# Predictions of a model fitted to DFT for known or invented materials

Within ML-DD-RSH-CAM, Y on Ge's site in Y2GeTe4 (C2/m) (remark: further charges may be stable) is found to have an ε(+1/0) − Ev of 1.20 eV.
A Nb antisite on the Cr site in monoclinic NbCrO4 (P2/c) was studied in ML-HSE06 hybrid DFT (remark: further charges may be stable), where its ε(+1/0) − Ev equals 3.21 eV.
A vacancy on the F sublattice in cubic Ba2NF (Fd-3m) was studied in ML-HSE06 hybrid DFT (remark: further charges may be stable), where its ε(+1/0) − Ev equals 0.88 eV.
Within ML-DD-RSH-CAM, a Zr-on-Y substitution in rhombohedral IrY3O6 (R-3) (remark: further charges may be stable) is found to have an ε(+1/0) − Ev of 3.04 eV.
A F-on-O substitution in trigonal ordered Mg0.5Zn0.5O (P3m1) was studied in ML-r2SCAN with HSE06 band edges (remark: further charges may be stable), where its ε(+1/0) − Ev equals 3.47 eV.
Within ML-DD-RSH-CAM, Cl on O's site in Bi2(SeO3)2(SeO4) (C2/c) (remark: further charges may be stable) is found to have an ε(+1/0) − Ev of 3.26 eV.
Within ML-HSE06 hybrid DFT, a Sb-on-Sn substitution in cubic SnNiZr (F-43m) (remark: further charges may be stable) is found to have an ε(+1/0) − Ev of 0.53 eV.
Within ML-HSE06 hybrid DFT, Ga on C's site in MgB2C2 (Cmce) (remark: further charges may be stable) is found to have an ε(+1/0) − Ev of 1.01 eV.
Within ML-r2SCAN with HSE06 band edges, a Sc-on-Na substitution in trigonal ordered NaSe0.75S0.25 (P3m1) (remark: further charges may be stable) is found to have an ε(+1/0) − Ev of 1.37 eV.
A Li-on-Ba substitution in orthorhombic MgBaF4 (Cmc2_1) was studied in ML-HSE06 hybrid DFT (remark: further charges may be stable), where its ε(+1/0) − Ev equals 0.71 eV.
A Sb antisite on the Al site in rhombohedral Sn4AlSb5 (R3m) was studied in ML-r2SCAN with HSE06 band edges (remark: further charges may be stable), where its ε(+1/0) − Ev equals 0.21 eV.
Within ML-r2SCAN+rVV10 with HSE06 band edges, Sn on In's site in AgInTe2 (I-42d) (remark: further charges may be stable) is found to have an ε(+1/0) − Ev of 0.82 eV.